Machine-learning estimates, not calculations

Calculations on the N-terminated Ta2N(11−21)–Sc(0001) interface with ML-predicted r²SCAN+rVV10 (remark: this method has passed no lab check, and failed one on pairs that react) yield an ideal work of separation of 3.7 J m-2.
With ML-predicted r²SCAN+rVV10, we obtain for Pm-3m LaCd(111) on Pm-3m LaPb3(110) an ideal work of separation of 2 J m-2.
With ML-predicted r²SCAN+rVV10, we obtain for the AcH2(110)/RbCl(110) interface (remark: this method failed a lab check: work of separation) an ideal work of separation of 0.4 J m-2.
Calculations on the PtSi(210)–Ru(0001) interface with ML-predicted r²SCAN+rVV10 (remark: this method has passed no lab check, and failed one on pairs that react) yield an ideal work of separation of 3.3 J m-2.
Calculations on the ScPt(110)/tetragonal YSi2(001) interface with ML-predicted r²SCAN+rVV10 yield an ideal work of separation of 2.5 J m-2.
With ML-predicted r²SCAN+rVV10, we obtain for Pnma ZrGe(110) on Fm-3m YSe(100) an ideal work of separation of 1.3 J m-2.
Calculations on the VB(010)/Ti2N(110) interface with ML-predicted r²SCAN+rVV10 yield an ideal work of separation of 5.2 J m-2.
With ML-predicted r²SCAN+rVV10, we obtain for the NiSb2(010)/PdS(110) interface (remark: this method failed a lab check: work of separation) an ideal work of separation of 1 J m-2.
With ML-predicted r²SCAN+rVV10, we obtain for the NiSi2(111)/ZnTiO3(0001) interface (remark: this method failed a lab check: work of separation) an ideal work of separation of 1.1 J m-2.
Calculations on the TiRu(110)/La2GeI2(0001) interface with ML-predicted r²SCAN+rVV10 (remark: this method failed a lab check: work of separation) yield an ideal work of separation of 0.8 J m-2.
Calculations on the HfB12(110)/NdAlO3(10-14) interface with ML-predicted r²SCAN+rVV10 (remark: this method failed a lab check: work of separation) yield an ideal work of separation of 2.7 J m-2.
Calculations on Pm-3m TmMg(110) on P-3m1 Ta2C(01-11) with ML-predicted r²SCAN+rVV10 yield an ideal work of separation of 2.9 J m-2.
Calculations on the CoSi(110)/Au(110) interface with ML-predicted r²SCAN+rVV10 yield an ideal work of separation of 2.6 J m-2.
With ML-predicted r²SCAN+rVV10, we obtain for the Ru7B3(10-10)/MoC(10-10) interface an ideal work of separation of 4.8 J m-2.
Calculations on the Au(110)/Ni2Si(001) interface with ML-predicted r²SCAN+rVV10 yield an ideal work of separation of 2.9 J m-2.
Calculations on the HfH2(112)/TlF(001) interface with ML-predicted r²SCAN+rVV10 (remark: this method failed a lab check: work of separation) yield an ideal work of separation of 1.3 J m-2.